Machine-learning estimates, not calculations

formula	space group	system	method	remark	result
diamond cubic Si	Fd-3m	Zn on Si's site next to interstitial K	estimated DFT-HSE06	-	binding energy (positive if they attract) (Zn_Si(0) + K_i(+1) → Zn_Si–K_i(+1)) 0.51 eV
MgO	Fm-3m	C on Mg's site next to interstitial Co	surrogate DFT-HSE06	-	binding energy (positive if they attract) (C_Mg(-2) + Co_i(0) → C_Mg–Co_i(-2)) 3.77 eV
α-Al2O3	R-3c	Be on Al's site next to Ge on Al's site	surrogate DFT-HSE06	-	binding energy (positive if they attract) (Be_Al(-1) + Ge_Al(-3) → Be_Al–Ge_Al(-4)) -0.85 eV
wurtzite aluminium nitride	-	O hopping between interstitial positions, +2 charge state	surrogate DFT-HSE06	-	migration barrier 2.39 eV
monoclinic hafnium(IV) oxide	-	pair made of Re at the Hf position and P at the Hf position (Re_Hf–P_Hf)	ML-DFT-HSE06	shallow levels aren't counted	transition level above valence band (+4/+3) 1.86 eV
monoclinic zirconium(IV) oxide	-	pair made of the O self-interstitial and Ga at the O position (Oᵢ–Ga_O)	estimated DFT-HSE06	-	binding energy (positive if they attract) (Fermi level at the host's own trapped hole's level) -0.37 eV
alpha-quartz SiO2	P3221	Hf on Si's site next to interstitial C	surrogate DFT-HSE06	shallow levels aren't counted	transition level above valence band (0/-1) 5.21 eV
wurtzite zinc monoxide	P6₃mc	pair made of C at an interstitial site and Ag at the Zn position (Cᵢ–Ag_Zn)	ML-predicted DFT-HSE06	shallow levels aren't counted	transition level above valence band (+2/+1) 0.19 eV